Si0.15625Ge0.84375/MgS0.4375Te0.5625 on Si(001) by ML-HSE06 + SOC (remark: this method failed a lab check) -> E_v(first layer) - E_v(second layer) 1.11 eV